Mg2Zn9Ni10 (space group No. 57) | ML-r²SCAN | energy gain of the FM state over the most stable alternative spin configuration 0 meV per magnetic atom
In16AgPd17N (space group No. 149) | ML-r²SCAN | imaginary part of the interband dielectric function at 2 eV 13
Ba2Pt3IGa4 (space group P-4m2) | ML-r²SCAN | cohesive energy with SOC 4.0 eV per atom
Al2PdC (space group No. 160) | ML-r²SCAN | DOS(EF) 0.22 per eV per atom
SrCaPt2As2 (space group No. 187) | ML-r²SCAN | ratio of absorption cross-section to particle volume for a small sphere suspended in water at wavelengths of 700 to 1350 nm 6.7 μm²/μm³
film of CoAl (110) on Fe2P-type Pd2Si (11−21) | ML-r2SCAN+rVV10 (remark: this method failed a lab check) | effective work of adhesion min(W_sep, 2γ_metal) 3.4 J m-2
HfSnS3 (space group No. 148), at 300 K | ML-r2SCAN+rVV10 | thermal diffusivity α (lattice only) 1.3 mm²/s
HfZrIn (space group Cmcm) | ML-r²SCAN | optical reflectivity R at 650 nm 54 %